Approximate values from a learned model for known or invented materials.

Compound; Symmetry; System; Method; Remark; Ionisation energy [eV]
YAlS3; P1; (1-12) surface, from the bulk band edges; ML-DFT (r2SCAN); -; 6.48
orthorhombic TlTbO3; Pnma; (100) surface plane, from the bulk band edges; ML-hybrid DFT (HSE06); 4f levels left out; 6.75
BaZn2Si2O7; Cmcm; (111) surface, from the bulk band edges; ML-hybrid DFT (HSE06); -; 7.04
monoclinic Zn3BiO3F5; P2_1/m; (100) surface plane, from the bulk band edges; ML-hybrid DFT (HSE06); -; 8.98
K2MoS4; Pnma; (100) surface, from the bulk band edges; ML-hybrid DFT (HSE06); -; 5.73
triclinic LiNaKAs; P1; (10-1) surface plane, from the bulk band edges; ML-DFT (r2SCAN); -; 2.39
rhombohedral bismuth oxide; R-3c; (01-12) surface plane, from the bulk band edges; ML-DFT (r2SCAN); -; 4.84
CrGaSe3; Pnma; (001) surface, from the bulk band edges; ML-r2SCAN+rVV10; -; 5.70
triclinic Bi4P6Se18; P-1; (001) surface plane, from the bulk band edges; ML-r2SCAN+rVV10; -; 5.93
triclinic Rb2SiP4O13; P-1; (01-1) surface plane, from the bulk band edges; ML-hybrid DFT (HSE06); -; 8.59
Sr2GeS4; P21/c; (10-1) surface, from the bulk band edges; ML-r2SCAN+rVV10; -; 5.22
orthorhombic Ga2MnSeO8; Cmmm; (010) surface plane, from the bulk band edges; ML-hybrid DFT (HSE06); -; 8.78
monoclinic InSc3Se6; C2/c; (11-1) surface plane, from the bulk band edges; ML-hybrid DFT (HSE06); -; 6.09
Li4HgTeO6; C2; (22-1) surface, from the bulk band edges; ML-DFT (r2SCAN); -; 6.15
monoclinic Ga(OH)2I·2H2O; C2/c; (110) surface plane, from the bulk band edges; ML-r2SCAN+rVV10; -; 6.93
cubic Dy2CaO4; Fd-3m; (310) surface plane, from the bulk band edges; ML-DFT (r2SCAN); 4f levels left out; 5.06
Ba2H2Se; P-3m1; (11-20) surface, from the bulk band edges; ML-DFT (r2SCAN); -; 4.11
monoclinic Mo4HgFe4Ba2O20; P2_1; (001) surface plane, from the bulk band edges; ML-hybrid DFT (HSE06); -; 6.39
triclinic FeCo3F12; P-1; (221) surface plane, from the bulk band edges; ML-hybrid DFT (HSE06); -; 11.23
rhombohedral lanthanum indate; R-3c; (11-20) surface plane, from the bulk band edges; ML-DFT (r2SCAN); -; 6.16
orthorhombic potassium perrhenate; Pnma; (010) surface plane, from the bulk band edges; ML-DFT (r2SCAN); -; 8.16
BaMgBe2F8; C2/m; (10-1) surface, from the bulk band edges; ML-DFT (r2SCAN); -; 9.55
monoclinic lanthanum dititanate; C2/m; (001) surface plane, from the bulk band edges; ML-hybrid DFT (HSE06); -; 7.35
tetragonal strontium selenide; P-42_1c; (112) surface plane, from the bulk band edges; ML-r2SCAN+rVV10; -; 4.60
rhombohedral CoGd3O6; R-3; (10-11) surface plane, from the bulk band edges; ML-r2SCAN+U; -; 5.20
Cu3Ga4PS6; R3; (01-12) surface, from the bulk band edges; ML-hybrid DFT (HSE06); -; 5.86
orthorhombic AgMgP; Pnma; (210) surface plane, from the bulk band edges; ML-hybrid DFT (HSE06); -; 4.59
orthorhombic WCsSbO6; Pbcn; (120) surface plane, from the bulk band edges; ML-hybrid DFT (HSE06); -; 8.17
tetragonal SnCa3O5; P4/nmm; (001) surface plane, from the bulk band edges; ML-DFT (r2SCAN); -; 4.41
triclinic Tl4SiCS6; P-1; (1-11) surface plane, from the bulk band edges; ML-r2SCAN+rVV10; -; 5.19
cubic lead selenide; Fm-3m; (331) surface plane, from the bulk band edges; ML-r2SCAN+rVV10; -; 4.47
orthorhombic GaYMg2Te5; Cmc2_1; (100) surface plane, from the bulk band edges; ML-r2SCAN+rVV10; -; 5.44